Estimates, from a fitted model

Columns: ML-estimated energy gap [electron volts]; ML-estimated Debye temperature [kelvins]; ML-estimated volume per atom [Å³]; ML-estimated formation enthalpy [eV/atom]
GaAs<sub>0.93</sub>Bi<sub>0.07</sub>: 1.0, 321, 23.2, -0.38
H<sub>5</sub>C<sub>6</sub>SeF<sub>3</sub>: 3.9, 210, 11.47, -0.40
Si0.81Cu2Sn0.19S3: 2.0, 336, 18.27, -0.54
Na0.2K0.8LiSe: 3.3, 277, 23.6, -1.39
YPSe<sub>2</sub>S<sub>1.8</sub>O<sub>0.2</sub>: 2.4, 232, 24.3, -1.19
Ba<sub>2</sub>Se<sub>3</sub>O<sub>8</sub>: 4.6, 242, 17.33, -1.88
Au<sub>2</sub>Tl<sub>2</sub>Se<sub>3</sub>: 1.0, 117, 26.3, -0.20
Co<sub>2</sub>O<sub>0.91</sub>N<sub>0.09</sub>: 1.3, 388, 10.28, -0.63
orthorhombic Ca<sub>4</sub>As<sub>6</sub>O<sub>13</sub> (No. 38): 4.0, 328, 15.26, -2.17
Pb<sub>2</sub>SnS<sub>4</sub>: 1.2, 187, 25.2, -0.49
tetragonal WGaVO<sub>6</sub> (No. 102): 1.7, 525, 10.46, -2.32
ZnAg<sub>4</sub>Si<sub>2</sub>S<sub>7</sub>: 2.8, 242, 20.7, -0.58
HfTe<sub>0.1</sub>Se<sub>1.9</sub>: 1.0, 194, 25.2, -1.45
Pb<sub>0.96</sub>Ag<sub>0.04</sub>Se: 0.27, 163, 28.6, -0.49
Nb<sub>3</sub>Rb<sub>3</sub>Si<sub>2</sub>O<sub>13</sub>: 3.8, 441, 14.31, -2.84
Tl7VS6: 1.3, 119, 26.7, -0.47
Hg<sub>2</sub>GeS<sub>4</sub>: 2.2, 187, 23.2, -0.35
Ag2GeSe1.39S1.61: 1.6, 183, 23.3, -0.27
MnNO2 (I-42d): 2.9, 310, 12.50, -0.94
cubic GaP<sub>0.95</sub>As<sub>0.05</sub> (No. 216): 2.2, 436, 20.4, -0.51
ZnNiAl<sub>2</sub>O<sub>6</sub>: 2.2, 627, 9.29, -2.37
GaZnPH<sub>2</sub>S<sub>2</sub>: 3.0, 295, 17.88, -0.53
InBr<sub>3</sub>O<sub>9</sub>: 4.8, 231, 15.40, -0.30
CoZrLa<sub>2</sub>O<sub>6</sub>: 2.3, 436, 13.12, -3.30
NaGe3BiTe4S: 0.8, 174, 28.8, -0.35
Zn<sub>2</sub>AlSrAs<sub>3</sub>: 1.0, 290, 22.3, -0.68
InZrTe<sub>3</sub>: 0.35, 162, 31.5, -0.76
FeP<sub>0.94</sub>La<sub>0.06</sub>Se<sub>3</sub>: 1.3, 198, 22.7, -0.37
bismuth selenochloride (BiSeCl): 1.5, 149, 27.4, -0.67
NaTe3AsF6: 2.4, 178, 20.0, -1.77
P<sub>2</sub>S<sub>6</sub>SbTl: 2.3, 189, 24.4, -0.38
Fe<sub>0.3135</sub>Pt<sub>0.0165</sub>VSe<sub>2</sub>: 0.42, 257, 18.68, -0.79